Machine-learning estimates for known or invented materials

Compound  Symmetry  Case  Functional  Remark  Result
amorphous 70.1SnO₂–15.6Lu₂O₃–14.3In₂O₃ (mol%)  -  -  ML-r2SCAN+rVV10  a learned potential made the glass  elastic modulus 121 GPa
Cl₈CsH₂Sb  #2  V_H  ML-DFT-HSE06  further charges may be stable  transition level ε(0/−1) measured from the VBM 2.28 eV
In₃O₁₂Sn₄ (201) surface  #136  -  ML-DFT-r2SCAN  -  work function Φ 5.06 eV
Ce₂P₃Zr₃  #193  -  ML-DFT-r2SCAN  -  bulk modulus K 104 GPa
Pd₇Sn₃ (001) surface  #12  -  ML-DFT-r2SCAN  -  surface energy γ 1.24 J/m2
TaZn (001) surface  #63  -  ML-DFT-r2SCAN  -  work function Φ 4.41 eV
CdSc4Ti(AsO4)6  Cm  neutral O vacancy, O-rich  ML-DFT-r2SCAN  -  ΔEf 1.86 eV
NaSbSr (111) surface  #216  from the bulk band edges  ML-DFT-HSE06  -  ionisation energy 3.33 eV
In₀.₈₇₅Ga₀.₁₂₅As/AlAs₀.₆₂₅Sb₀.₃₇₅ heterojunction (substrate: InP(001))  -  -  ML-HSE06 + SOC  this method failed a lab check  valence-band offset (In₀.₈₇₅Ga₀.₁₂₅As minus AlAs₀.₆₂₅Sb₀.₃₇₅) 0.18 eV
Au₇In₃Pd₈  #38  -  ML-r2SCAN+rVV10  -  heat of formation -0.32 eV/atom
KAsO₂ (potassium arsenite)  #57  (100) surface plane  ML-r2SCAN+rVV10  -  ionisation energy 5.49 eV
InSb(111)A (F4̄3m)/LaCuOS(001) (P4/nmm)  -  -  ML-r2SCAN+rVV10 with HSE06 band edges  -  valence-band offset (InSb minus LaCuOS) 0.67 eV
As₂B₄O₉  #143  -  ML-DFT-r2SCAN  -  bulk modulus K 28.8 GPa
amorphous Sb₅₃Si₁₄Se₂₇S₆  -  -  ML-DFT-HSE06  a learned potential made the glass  estimated band gap excluding tail states 1.50 eV
amorphous 54Ta₂O₅–46Al₂O₃ (mol%)  -  -  ML-r2SCAN with HSE06's shift  a learned potential made the glass; this method failed a lab check  estimated Tauc band gap 4.88 eV
GaSe₃Tl₃ (011) surface  #11  -  ML-DFT-r2SCAN  -  ionisation energy 4.63 eV